Estimated by a model fitted to DFT

ML-predicted DFT-HSE06 run on monoclinic zirconium(IV) oxide [No. 14], Cl–Ba defect pair (Cl_O–Ba_Zr) finished: binding energy (positive if they attract) (Ba_Zr(0) + Cl_O(+1) → Ba_Zr–Cl_O(+1)) = 0.87 eV
ML-estimated DFT-HSE06 run on HfSiO4 [I41/amd], B on Hf's site next to C on Hf's site finished: binding energy (positive if they attract) (B_Hf(-1) + C_Hf(-4) → B_Hf–C_Hf(-5)) = -0.05 eV
ML-predicted DFT-HSE06 run on anatase titanium(IV) oxide, Ti–P defect pair (Ti_O–P_Ti) finished: binding energy (positive if they attract) (P_Ti(+1) + Ti_O(-1) → P_Ti–Ti_O(0)) = 1.69 eV
estimated DFT-HSE06 run on magnesium monoxide [No. 225], Se–Ca defect pair (Se_O–Ca_Mg) finished: binding energy (positive if they attract) (Ca_Mg(0) + Se_O(+3) → Ca_Mg–Se_O(+3)) = 0.25 eV
ML-estimated DFT-HSE06 run on CuAu-type InGaAs2, F–Li defect pair (F_i–Li_Ga), ordered arrangement of the alloy atoms (remark: shallow levels aren't counted) finished: transition level above valence band (0/-1) = 0.12 eV
ML-predicted DFT-HSE06 run on rutile tin(IV) oxide, Cr–vacancy defect pair (Cr_i–Va_Sn) finished: binding energy (positive if they attract) (v_Sn(0) + Cr_i(+2) → v_Sn–Cr_i(+2)) = 4.12 eV
ML-predicted DFT-HSE06 run on indium gallium zinc oxide [No. 10], N–Y defect pair (N_i–Y_In), ordered arrangement of the alloy atoms finished: binding energy (positive if they attract) (Y_In(0) + N_i(-1) → Y_In–N_i(-1)) = 0.42 eV
estimated DFT-HSE06 run on elemental silicon-I, Fe–Lu defect pair (Fe_i–Lu_Si) (remark: shallow levels aren't counted) finished: transition level above valence band (+2/+1) = 0.01 eV
surrogate DFT-HSE06 run on antiferrodistortive strontium titanium trioxide, Cr–As defect pair (Cr_i–As_Ti) (remark: shallow levels aren't counted) finished: transition level below conduction band (+3/+2) = 1.29 eV
ML-estimated DFT-HSE06 run on 2H-tungsten(IV) sulfide, Be–Y defect pair (Be_i–Y_W) finished: binding energy (positive if they attract) (Y_W(-2) + Be_i(+2) → Y_W–Be_i(0)) = 2.24 eV
ML-predicted DFT-HSE06 run on hafnium zirconate [No. 7], La–Ca defect pair (La_Hf–Ca_Zr), ordered arrangement of the alloy atoms finished: binding energy (positive if they attract) (Ca_Zr(0) + La_Hf(0) → Ca_Zr–La_Hf(0)) = 0.64 eV
ML-estimated DFT-r2SCAN run on indium monophosphide [No. 216], vacancy-assisted diffusion of substitutional C on P sites, zinc-blende, net charge 0 finished: migration barrier = 2.24 eV
ML-estimated DFT-r2SCAN run on yttrium oxide fluoride [No. 166], diffusion of interstitial Pt, rhombohedral, net charge 0 finished: migration barrier = 1.44 eV
ML-DFT-HSE06 run on β-gallium sesquioxide, Ga–F defect pair (Ga_i–F_O) finished: binding energy (positive if they attract) (F_O(+1) + Ga_i(+1) + 2 e⁻ → F_O–Ga_i(0)) = 0.32 eV
ML-estimated DFT-HSE06 run on bixbyite diindium trioxide [No. 206], Be–Be defect pair (Be_i–Be_In) finished: binding energy (positive if they attract) (between neutral defects) = 3.25 eV
ML-DFT-HSE06 run on c-boron nitride, vacancy–Ca defect pair (Va_N–Ca_B) finished: binding energy (positive if they attract) (Ca_B(0) + v_N(+2) → Ca_B–v_N(+2)) = 5.03 eV
surrogate DFT-r2SCAN run on aluminium arsenide [No. 216], diffusion of interstitial Ta, zinc-blende, doubly positive finished: migration barrier = 1.93 eV
ML-estimated DFT-HSE06 run on wurtzite GaN [P63mc], F on N's site next to interstitial Cu (remark: shallow levels aren't counted) finished: transition level above valence band (+3/+1) = 1.63 eV
estimated DFT-r2SCAN run on GaSb [F-43m], Zr migration by the vacancy mechanism, zinc-blende, on Ga's site, paired with a vacancy of Ga, charge -2 finished: migration barrier = 1.96 eV
ML-DFT-r2SCAN run on Si3N4 [P63/m], Sn migration by the interstitial mechanism, β-phase, charge +1 finished: migration barrier = 0.16 eV
ML-predicted DFT-HSE06 run on wurtzite aluminium nitride, vacancy–Sn defect pair (Va_N–Sn_Al) finished: binding energy (positive if they attract) (Sn_Al(+1) + v_N(0) → Sn_Al–v_N(+1)) = 1.78 eV
ML-predicted DFT-r2SCAN run on zinc monoxide [No. 186], diffusion of interstitial Pd, wurtzite, doubly positive finished: migration barrier = 0.98 eV
surrogate DFT-HSE06 run on 4H-carborundum, Cu–P defect pair (Cu_i–P_Si) (remark: shallow levels aren't counted) finished: transition level below conduction band (+1/0) = 1.08 eV
ML-predicted DFT-HSE06 run on 2H-MoS2 [P63/mmc], interstitial Mn next to interstitial N finished: binding energy (positive if they attract) (Mn_i(+2) + N_i(0) → Mn_i–N_i(+2)) = 0.96 eV
estimated DFT-HSE06 run on rhombohedral LaAlO3 [R-3c], Si on La's site next to Ti on La's site (remark: shallow levels aren't counted) finished: transition level above valence band (+2/+1) = 3.23 eV
ML-estimated DFT-r2SCAN run on aluminum(III) oxide [No. 12], vacancy-assisted diffusion of substitutional Se on O sites, θ-phase, doubly positive finished: migration barrier = 2.59 eV
surrogate DFT-r2SCAN run on hafnium(IV) oxide [No. 29], vacancy-assisted diffusion of substitutional Fe on Hf sites, polar orthorhombic, net charge -4 finished: migration barrier = 2.45 eV
estimated DFT-HSE06 run on wurtzite beryllium monoxide, Ni–C defect pair (Ni_i–C_O) finished: binding energy (positive if they attract) (C_O(-2) + Ni_i(0) → C_O–Ni_i(-2)) = 1.25 eV
estimated DFT-HSE06 run on hexagonal lanthanum sesquioxide [No. 164], Si–N defect pair (Si_La–N_O) (remark: shallow levels aren't counted) finished: transition level below conduction band (+4/+3) = 3.53 eV
ML-predicted DFT-r2SCAN run on gold [No. 225], vacancy-assisted diffusion of substitutional La on Au sites, fcc finished: migration barrier = 1.52 eV
ML-estimated DFT-HSE06 run on zinc-blende gallium monoarsenide, N–Al defect pair (N_i–Al_Ga) (remark: shallow levels aren't counted) finished: transition level below conduction band (+1/0) = 1.07 eV
surrogate DFT-HSE06 run on α-quartz silicon(IV) oxide [No. 154], Li–H defect pair (Li_i–H_i) (remark: shallow levels aren't counted) finished: transition level above valence band (+2/0) = 3.59 eV